However they are worded, all statements below give machine-learned estimates of the named method's results, not calculations or measurements. Some random noise has been added.

The surrogate HSE06 data give the complex binding energy (neutral pair from neutral constituents, positive means attraction) for a pair made of a gallium vacancy and a platinum-for-gallium substitution in beta-gallia (#12) as 1.4 eV.
System: Cd on Zn's site next to Si on Zn's site in wurtzite ZnO (P63mc); functional: surrogate HSE06; binding energy (positive if they attract) (between neutral defects): 0.9 eV.
Property: binding energy (positive if they attract) (between neutral defects); system: a Be atom occupying a W lattice site complexed with a F atom occupying a Se lattice site in 2H-tungsten diselenide; surrogate HSE06 value: about 1.94 eV.
For a system consisting of the Hf_i–S_i complex in rutile GeO2 (P42/mnm), the surrogate HSE06 pairing energy (neutral pair from neutral constituents, > 0 is attractive) is 1.49 eV.
For a defect pair of Sb replacing Se and Si replacing Zn in zinc-blende ZnSe (F-43m, no. 216), the surrogate HSE06 association energy for neutral defects (positive if bound) is 3.0 eV.
Surrogate HSE06 puts the pair binding energy for P on the Mo sublattice with P occupying one Mo site as its nearest neighbour in 1L MoTe2 (remark: all defects neutral) at about 1.1 eV.
The value we adopt for the surrogate HSE06 pairing energy (isolated defects minus complex) for neutral defects of a complex of an As vacancy defect and Bi replacing As (v_As–Bi_As) in zinc-blende gallium monoarsenide is 0.9 eV.
The predicted binding energy (positive if they attract) (between neutral defects) for interstitial Mo next to interstitial Nb in BN (F-43m), using surrogate HSE06, is 3.6 eV.
Modelling the complex formed by cerium-site tantalum and cerium-site zirconium in ceria (CeO2) with surrogate HSE06, one finds that the E_bind for neutral defects (> 0 is attractive) is 0.7 eV.
The surrogate HSE06 number for the binding energy of the complex (energy cost of separating the pair) for neutral defects of the Sb–Ta complex (Sb_Te–Ta_i) in cubic ZnTe (F-43m, #216) is 2.43 eV.
With exchange and correlation described by surrogate HSE06, the binding energy E_b (neutral defects, positive = bound) for a silicon vacancy complexed with a tellurium-for-nitrogen substitution (V_Si–Te_N) in β-silicon nitride (No. 176) is 9.72 eV.
Note on a Sr-on-Y substitution neighboring a Sb-on-O substitution in C-type O3Y2: pair binding energy (isolated defects minus complex) for neutral defects with surrogate HSE06 is about 1.34 eV.
If you need the association energy for neutral defects (positive = bound) for the As_O-Ru_i associate in corundum (Al2O3), surrogate HSE06 gives about 5.4 eV.
